Compound & Symmetry & System & Functional & Remark & Result \\
\hline
trigonal MnIr$_2$Ga$_2$ & P-3m1 & (01-13) slab & ML-DFT-r2SCAN & - & sulfur adsorption energy calculated with the r²SCAN functional -1.63 eV \\
amorphous 83SnO$_2$–17ZrO$_2$ (mol%) & - & - & ML-DFT-r2SCAN & a learned potential made the glass & zero-frequency dielectric constant 15.6 \\